Estimates, from a fitted model

Worth remembering: InGaCaSe4 has an ML-estimated band gap of 2.79 electronvolts.